ML-r2SCAN meta-GGA gives Ti<sub>6</sub>Ru<sub>5</sub>Rh (space group C2) a compression modulus of 226 GPa.

ML-r2SCAN meta-GGA predicts that BeGaF<sub>5</sub> (space group C2/c) has a compression modulus of 65 GPa.

ML-r2SCAN meta-GGA predicts that K2BaYTe3Br (space group P21/m, #11) has a compression modulus of 24 GPa.

ML-r2SCAN meta-GGA gives TaMn<sub>7</sub>Fe<sub>8</sub>Sb<sub>8</sub> (space group F-43m) a compression modulus of 90 GPa.

ML-r2SCAN meta-GGA gives Rb<sub>2</sub>TlGaS<sub>4</sub> (space group I-42m) a compression modulus of 26 GPa.

ML-r2SCAN+rVV10 predicts that Cu2S3 (space group R-3m) has a compression modulus of 81 GPa.

ML-r2SCAN+rVV10 predicts that Ba<sub>2</sub>Ti<sub>18</sub>Bi<sub>3</sub>C<sub>13</sub> (space group F-43m) has a compression modulus of 132 GPa.

ML-r2SCAN+U+rVV10 gives CdMnSnO<sub>4</sub> (space group P4<sub>1</sub>22) a compression modulus of 148 GPa.